Calculated results with some random noise added

diamond cubic Si in Fd-3m, Au on Si's site by approximate HSE => (+/0) thermodynamic transition level above the valence band edge -0.15 eV
h-boron nitride in P6_3/mmc, C-for-B substitution adjacent to an O-for-N substitution by approximate HSE => association energy (> 0 is attractive) for (C_B-O_N)^- formed from C_B^- + O_N^0 1.98 eV